Machine-learning estimates, not calculations

At the ML-estimated HSE06 hybrid DFT level, the Zn_Sr-Al_Ti associate in tetragonal strontium titanium trioxide (remark: shallow levels aren't counted) shows a (2+/1+) thermodynamic transition level above the valence band edge of 0.39 eV.

According to surrogate r2SCAN meta-GGA, diffusion of the Sb_Co-V_Co complex in fluorite-type cobalt disilicide has a migration barrier of 2.96 eV.

At the ML-HSE06 hybrid DFT level, vanadium in an interstitial position complexed with a copper dopant on a silicon site in α-quartz silicon(IV) oxide shows a pair binding energy (Cu_Si (q = 0) + vanadium_i (q = +2) → (Cu_Si-vanadium_i) (q = +2), isolated defects minus complex) of 2.63 eV.

According to ML-HSE06 hybrid DFT, the Sc_Zr-Sc_Hf associate in ordered Hf0.5Zr0.5O2 [Pc, monoclinic] (compositionally ordered alloy) has a pair binding energy (EF = Ev + Eg/2, isolated defects minus complex) of -0.12 eV.

At the estimated HSE06 hybrid DFT level, Na on Zr's site next to interstitial O in monoclinic ZrO2 [P21/c] shows a pair binding energy (Na_Zr (q = -1) + O_i (q = 0) → (Na_Zr-O_i) (q = -1), isolated defects minus complex) of 1.34 eV.

According to ML-HSE06 hybrid DFT, the Fe_i-Cu_i associate in monoclinic hafnium(IV) oxide has a pair binding energy (Cu_i (q = +1) + Fe_i (q = +1) → (Cu_i-Fe_i) (q = +2), isolated defects minus complex) of 0.11 eV.

At the surrogate HSE06 hybrid DFT level, interstitial aluminum diffusion in zinc-blende ZnS (singly positive) shows a migration barrier of 1.03 eV.

According to ML-HSE06 hybrid DFT, Sc on Be's site next to Se on O's site in wurtzite BeO [P63mc] has a pair binding energy (Sc_Be (q = +1) + Se_O (q = 0) → (Sc_Be-Se_O) (q = +1), isolated defects minus complex) of 0.35 eV.

At the ML-predicted HSE06 hybrid DFT level, the Fe_i-Si_La associate in rhombohedral lanthanum aluminium oxide (remark: shallow levels aren't counted) shows a (2+/1+) thermodynamic transition level below the conduction band edge of 1.82 eV.

According to surrogate HSE06 hybrid DFT, the Be_Ga-As_Ga associate in zinc-blende gallium(III) antimonide [F-43m, cubic] has a pair binding energy (As_Ga (q = +1) + Be_Ga (q = -1) → (As_Ga-Be_Ga) (q = 0), isolated defects minus complex) of 0.25 eV.

At the ML-predicted HSE06 hybrid DFT level, the Sb_Si-F_C associate in 4H-carborundum [P6_3mc, hexagonal] shows a pair binding energy (F_C (q = 0) + Sb_Si (q = +1) → (F_C-Sb_Si) (q = +1), isolated defects minus complex) of 1.73 eV.

At the ML-predicted r2SCAN meta-GGA level, interstitial iodine diffusion in zinc-blende boron nitride (singly positive) shows a migration barrier of 3.08 eV.